Estimates, from a fitted model

Columns: ML-estimated highest optical mode frequency [THz]; ML-estimated volume per atom [Å³]; ML-estimated bulk modulus [GPa]; ML-estimated formation enthalpy [eV/atom]
TmFe4Zn3S12 = 12 18.67 71 -0.9
Cu1.08Li0.744Mn0.186As0.99 = 9.6 15.19 71 -0.36
La2Co2S5 (Cmc21, no. 36) = 11 20.0 76 -1.6
Ni3PO4F3 = 31 10.88 108 -2.1
CsAgAu2 = 5.3 27.9 34.5 -0.17
Ba2NiSeO6 = 24 13.76 92 -2.1
Na0.2475Cs0.0825V2O5 = 32 13.13 65 -2.4
Al4SnSe7 = 12 26.0 29.2 -1.0